Machine-learning estimates, not calculations

Zr migration by the vacancy mechanism in SiC [F-43m] (3C, on Si's site, paired with a vacancy of Si, charge -2) was studied in ML-estimated r2SCAN, where its rate-limiting migration barrier equals 4.11 eV.
Within ML-estimated r2SCAN, La_Ta bound to a nearest-neighbour Ta vacancy in Ta [Im-3m] (bcc) is found to have a migration enthalpy of 1.29 eV.